Pd3Au3Zn2 (space group P-62m, #189) by ML-r2SCAN => net spin moment 0.000 μB/atom
Nb3Rh2Au (space group P4/mmm, #123) by ML-r2SCAN => Young's modulus 212 GPa
Ca6Y2ScGe3Bi12 (space group R-3m, #166) by ML-r2SCAN => SOC-corrected formation energy -0.66 eV atom⁻¹
Pd8AgPt2 (space group C2/m, #12) by ML-r2SCAN => real permittivity ε′ at 633 nm -17.6